# Approximate values from a learned model for real and hypothetical materials (not first-principles results)

film of DyNiSb(100) on CuScS$_2$(11$\bar{2}$0) / ML-r²SCAN+rVV10 with HSE06 band edges (remark: 4f levels left out) / valence offset (film less substrate): 1.02 eV
film of ZnSnP$_2$(100) on CaCN$_2$(01$\bar{1}$2) / ML-r²SCAN+rVV10 with HSE06 band edges / valence offset (film less substrate): 1.28 eV
film of Sr$_2$TiO$_4$(001) on hexagonal BN(0001), fit 2 / ML-r²SCAN+rVV10 with HSE06 band edges / valence offset (film less substrate): 1.90 eV
film of CsCl(110) on hexagonal Si$_3$N$_4$(10$\bar{1}$0) / ML-r²SCAN+rVV10 with HSE06 band edges / valence offset (film less substrate): -1.46 eV
film of zinc-blende BN(110) on SrF$_2$(110) / ML-r²SCAN+rVV10 with HSE06 band edges / valence offset (film less substrate): 3.55 eV
film of BiGaO$_3$(001) on NiWO$_4$(120) / ML-r²SCAN+rVV10 with HSE06 band edges / valence offset (film less substrate): 0.41 eV
film of KCl(100) on Ba$_2$MgWO$_6$(100) / ML-r²SCAN+rVV10 with HSE06 band edges / valence offset (film less substrate): -0.50 eV
Fm-3m NaCl(100) on Fd-3m Si(111), fit 2 / ML-r²SCAN+rVV10 with HSE06 band edges / valence offset (film less substrate): -4.05 eV
film of SrF$_2$(110) on SiC$_2$N$_4$(110) / ML-r²SCAN+rVV10 with HSE06 band edges / valence offset (film less substrate): -1.16 eV
film of Si(110) on Te$_2$SO$_7$(010) / ML-r²SCAN+rVV10 with HSE06 band edges / valence offset (film less substrate): 3.09 eV
film of MgO(100) on Bi$_2$MoO$_6$(110) / ML-r²SCAN+rVV10 with HSE06 band edges / valence offset (film less substrate): 0.21 eV
film of Ba$_2$NF(01$\bar{1}$2) on SrSnO$_3$(010) / ML-r²SCAN+rVV10 with HSE06 band edges / valence offset (film less substrate): 2.59 eV
film of AuI(001) on TmN(100) / ML-r²SCAN+rVV10 with HSE06 band edges (remark: 4f levels left out) / valence offset (film less substrate): -0.91 eV
film of Ba$_2$MgWO$_6$(111) on BAs(111)B / ML-r²SCAN+rVV10 with HSE06 band edges / valence offset (film less substrate): -3.50 eV
film of InN(11$\bar{2}$0) on ZnGa$_2$O$_4$(100) / ML-r²SCAN+rVV10 with HSE06 band edges / valence offset (film less substrate): 1.87 eV
film of Li$_2$S(110) on NaBr(100), fit 3 / ML-r²SCAN+rVV10 with HSE06 band edges / valence offset (film less substrate): 1.34 eV